Rough figures, taken from calculations and perturbed at random

[approximate HSE06] β-Si3N4, interstitial O adjacent to a single Al atom replacing Si: binding energy (positive if they attract) (Fermi level at the valence band's top) = 0.6 eV
[approximate HSE06] zinc-blende GaAs (F-43m), complex of the C_As substitutional defect and a single C atom replacing As at nearest-neighbour separation: binding energy with pair and constituents neutral = -0.78 eV
[approximate HSE06] wurtzite AlN (P63mc), nearest-neighbour configuration of Ga substituting for Al and Hf substituting for Al: fixed-charge binding energy (q = 0) = 0.47 eV
[approximate HSE06] α-Al2O3, Mg_Al-Cu_i pair (remark: Mg_Al–Cu_i can rearrange into a lower defect): binding energy with the Fermi level at mid-gap = 0.65 eV
[approximate HSE06] wurtzite GaN (P63mc), B_Ga-F_i pair (remark: B_Ga–F_i can rearrange into a lower defect; F_i can rearrange into a lower defect): neutral binding energy = 0.88 eV
[approximate HSE06] zinc-blende ZnS, substitutional silver on the zinc sublattice next to a vacancy on the sulfur site: binding energy at E_F = mid-gap = 1.47 eV
[approximate HSE06] ferroelectric orthorhombic HfO2, carbon substituting for oxygen paired with tantalum in place of one hafnium atom (remark: the host may rearrange around C_O–Ta_Hf(+5); the host may rearrange around C_O(+4)): association energy for C_O(+4) + Ta_Hf(+1) → C_O–Ta_Hf(+5) = 0.13 eV
[approximate HSE06] bulk hexagonal BN, C on B's site next to Mg on B's site: binding energy for all-neutral constituents = 4.14 eV